Surrogate-model predictions

- cubic LaPt2(100) on a hexagonal WB2(0001) substrate: ML-predicted r²SCAN+rVV10 work of separation W_sep 3.71 J m-2
- Bi(0001) on AlF3(11−20) (rhombohedral trifluoride structure): ML-predicted r²SCAN+rVV10 (remark: this method failed a lab check: a work of adhesion's change between two substrates) work of separation W_sep 0.21 J m-2